{"formula": "PbC2O4", "sg": "C2/m", "xc": "ML-DFT (r2SCAN)", "hole effective mass mp* [m_0]": 1.67}
{"formula": "tantalum trialuminide gate on a-ZrO2", "xc": "ML-DFT (r2SCAN)", "remark": "a learned potential made the glass; this method failed a lab check", "WF_eff [eV]": 3.67}
{"formula": "ScCo2/O-terminated diamond(001) Schottky junction", "xc": "ML-r2SCAN with HSE06 band edges", "remark": "this method failed a lab check", "Schottky barrier height for electrons [eV]": 3.65}
{"formula": "cubic iron(110) covered by cubic PrPt2(110), coincidence cell 2", "xc": "ML-r2SCAN+rVV10", "remark": "this method failed a lab check", "ideal work of separation (W_sep) [J m-2]": 3.60}
{"formula": "Pd3Sn on SiGe(001)", "xc": "ML-r2SCAN with HSE06 band edges", "remark": "this method failed a lab check", "Schottky barrier height for electrons [eV]": 0.73}
{"formula": "Mg24CdZn7O32", "sg": "P-42m", "xc": "ML-DFT (r2SCAN)", "electronic dielectric permittivity εel (r2SCAN meta-GGA)": 3.33}
{"formula": "monolayer WSe2 on TiC(100)", "xc": "ML-r2SCAN+rVV10 with HSE06 band edges", "remark": "this method failed a lab check", "Schottky barrier height for electrons [eV]": 0.99}
{"formula": "Ti3Ba gate on a-ZrO2", "xc": "ML-DFT (r2SCAN)", "remark": "a learned potential made the glass", "work of separation with slabs frozen at the interface geometry [J m-2]": 2.91}
{"formula": "Rb4AgBiSe4", "sg": "C2", "xc": "ML-DFT (r2SCAN)", "estimated bandgap energy [eV]": 1.89}
{"formula": "SOBr", "sg": "P21/c", "xc": "ML-DFT (r2SCAN)", "G [GPa]": 4.74}
{"formula": "Sc2HfGa5", "sg": "I4mm", "xc": "ML-r2SCAN, quasi-harmonic to first order", "mean linear thermal expansion coefficient at 300 K from r2SCAN [ppm/°C]": 13.3}
{"formula": "PbSnO3/PbHf0.5Ti0.5O3 on KNbO3(001)", "xc": "an ML model of a dielectric-dependent hybrid with spin–orbit coupling", "remark": "this method failed a lab check", "CBO (second layer − the first layer) [eV]": 0.47}
{"formula": "Ge2BAs3", "sg": "P41", "xc": "ML-r2SCAN+rVV10", "hole effective mass mp* [m_0]": 0.49}
{"formula": "Ra3AlN3", "sg": "P63/m", "case": "(0001) surface plane", "xc": "ML-DFT (r2SCAN)", "E_vac − E_VBM [eV]": 2.39}
{"formula": "antifluorite K2S", "case": "(111) surface plane", "xc": "ML-DFT (r2SCAN)", "E_vac − E_VBM [eV]": 3.35}
{"formula": "silver(001) on a layered boron nitride-type boron nitride (0001) substrate", "xc": "ML-r2SCAN+rVV10 with HSE06 band edges", "Schottky barrier height for electrons [eV]": 2.68}
{"formula": "Sc6V2Cr2Si10B2O39", "sg": "P-1", "xc": "ML-DFT (r2SCAN)", "hole effective mass mp* [m_0]": 37}
{"formula": "La3TaVSbTe3", "sg": "Cm", "case": "(010) surface", "xc": "ML-r2SCAN+rVV10", "E_surf [J m-2]": 0.95}
{"formula": "Zr2Pd/gallium antimonide (110) Schottky junction", "xc": "ML-r2SCAN with HSE06 band edges", "remark": "this method failed a lab check", "Schottky barrier height for electrons [eV]": 0.27}
{"formula": "glassy HfO2–GeO2 (59 mol% HfO2, 41 mol% GeO2)", "xc": "ML-r2SCAN+rVV10", "remark": "a learned potential made the glass", "density ρ [g/cm3]": 7.21}
{"formula": "R-3m RbNdSe2(10-14) on P4mm BaTiO3(100)", "xc": "ML-r2SCAN+rVV10", "remark": "this method failed a lab check", "ideal work of separation (W_sep) [J m-2]": 1.02}
{"formula": "gallium phosphide/indium phosphide heterostructure, pseudomorphic on GaSb(001)", "xc": "ML-HSE06 with spin–orbit coupling", "remark": "this method failed a lab check", "CBO (second layer − the first layer) [eV]": 0.14}
{"formula": "CdZnTe2", "sg": "I-42d", "case": "interstitial Te", "xc": "ML-r2SCAN+rVV10 with HSE06 band edges", "remark": "further charges may be stable", "ε(+1/0) − Ev [eV]": 0.34}
{"formula": "Y2Be3C2", "sg": "Cmmm", "case": "neutral v_Be center, Be-rich chemical potentials", "xc": "ML-DFT (r2SCAN)", "E_form [eV]": 1.67}